Rough figures, taken from calculations and perturbed at random

With approximate HSE06 hybrid DFT, we obtain for the fluorine–titanium complex (F_i–Ti_Hf) in monoclinic hafnium(IV) oxide (P2_1/c, No. 14) (remark: Ti_Hf–F_i can rearrange into a lower defect) a (2-/-) CTL above the VBM of 3.65 eV.